Machine-learned estimates follow: all values approximate what the named method would give, and none is a calculation or measurement. Some random noise has been added.

The surrogate HSE06 data give the pair binding strength (energy by which the neutral pair lies below its separate neutral constituents) for an interstitial Zn atom immediately neighbouring Ag substituting for Ge in Ge (Fd-3m) as about 1.80 eV.
In the surrogate HSE06 description of the first-neighbour pair formed by Re at a site normally held by Ge and the Sn_Ge substitutional defect in SiGe, ordered as zinc blende (the real alloy is random), the pairing energy (isolated neutral defects minus neutral pair, positive if bound) is about 0.2 eV.
For a system consisting of a single Ag interstitial bound to the vacancy-dopant cluster S2V in silicon, the surrogate HSE06 capture energy (drop in energy on adding one neutral interstitial to the neutral cluster) is about 3.2 eV.
Using surrogate HSE06, we find that the incremental interstitial binding energy for germanium containing a single Nb interstitial attached to a complex of one vacancy and three P on adjoining lattice sites (remark: all defects neutral) is 3.27 eV.
For reference, the surrogate HSE06 pairing energy (isolated neutral defects minus neutral pair, positive if bound) for substitutional As adjacent to an interstitial Ti atom in silicon is about 0.2 eV.
The entry for the Ru_Si substitutional defect immediately neighbouring a single Mn interstitial in Si (Fd-3m) (remark: all defects neutral) records the surrogate HSE06 defect-defect binding energy as 1.73 eV.
The predicted pair binding energy for interstitial Cl immediately neighbouring an extra Ta atom between lattice sites in Ge (Fd-3m) (remark: all defects neutral), using surrogate HSE06, is about 0.3 eV.
With surrogate HSE06, the pair dissociation energy (energy needed to split the neutral pair into isolated neutral defects) for interstitial Ag directly beside the Co interstitial in silicon is about 0.7 eV.
Entry for Ca on the Si sublattice next to Ru at a site normally held by Si in SiGe: surrogate HSE06 pair binding energy (energy of the isolated neutral defects minus that of the neutral pair) = 1.0 eV.
Turning to SiGe (F-43m) with the Ag-on-Ge substitution sitting right next to Cd at a site normally held by Ge, the surrogate HSE06 neutral-state binding energy amounts to 0.8 eV.
